# Values estimated by a neural network for materials that may not exist

We ran ML-r2SCAN meta-GGA on MgPd3Ti2 (P4/mmm, tetragonal) and found that its Debye velocity is 2.69 km s⁻¹.